Surrogate-model predictions for materials that may not exist (not calculations)

We ran ML-r²SCAN+rVV10 on cubic strontium oxide (100) with a hexagonal NdGa2(10-12) overlayer (remark: this method failed a lab check) and found that its interfacial work of separation is 1.01 J/m2.
When copper zinc silicide (Cu5ZnSi2) [Pbam] is calculated with ML-DFT-r2SCAN, the ΔH_f is 0.02 eV atom⁻¹.
We ran ML-r²SCAN+U on F6GaSb [R-3] and found that its m_h is 2.45 m_0.
We ran ML-DFT-r2SCAN on calcium tin sulfide (Ca2SnS4) [I-4] (temperature: 300) and found that its mean κ_lat at room temperature with no phonon–isotope scattering (r2SCAN phonon BTE) is 1.08 W/(m·K).
We ran ML-r²SCAN+rVV10 with HSE06 band edges on a film of orthorhombic Zr2Se(010) on tetragonal tin dioxide (100), coincidence cell 2 (remark: this method failed a lab check) and found that its electron barrier height is -0.60 eV.
When the V_N defect in CaGe2N2O2 [P4/mmm] is calculated with ML-DD-RSH-CAM (remark: further charges may be stable), the (+/0) donor level above the valence band is 3.52 eV.
We ran ML-DFT-r2SCAN on the interface between ZrZn and germanium(100) and found that its interface energy E_int is -0.10 J/m2.
When C7F8GeNb8S8Sn8 [Cm] is calculated with ML-HSE06+D3, the predicted energy gap is 0.12 eV.
When a single tin impurity atom in bcc elemental tantalum is calculated with ML-DFT-r2SCAN, the solution energy relative to the elemental solute is -0.36 eV.
We ran ML-HSE06 + spin-orbit coupling on the junction between gallium arsenide and ZnSe0.8125S0.1875, coherently strained to (110)-oriented InP (remark: this method failed a lab check) and found that its valence band step from ZnS0.1875Se0.8125 to GaAs is 0.94 eV.
When a neutral Se vacancy in LiCsYbAlSbSe2 [R-3m] (Se-rich) is calculated with ML-DFT-r2SCAN, the E_form is 4.86 eV.
When an amorphous SiO2/HfO2 stack with an oxide layer whose cations are 75% barium and 25% aluminum is calculated with ML-DFT-r2SCAN (remark: a learned potential made the glass; this method failed a lab check; the HfO2 is largely crystalline), the ΔV_th is -1.076 V.
We ran ML-r²SCAN+rVV10 on amorphous In12Se48Te40 (remark: a learned potential made the glass) and found that its mass density is 5.32 g cm⁻³.
When BaCa2Ga2Zn2 intermetallic [Immm] is calculated with ML-DFT-r2SCAN, the ΔH_f is -0.39 eV atom⁻¹.
We ran ML-DFT-HSE06 on Si on Ti's site in TiO2 [P21/c] (remark: further charges may be stable) and found that its (+/0) donor level above the valence band is 0.58 eV.
When glassy AlSiOxNy (Al:Si = 74:26, O:N = 78:22) is calculated with ML-r²SCAN+rVV10 (remark: a learned potential made the glass), the mass density is 3.01 g cm⁻³.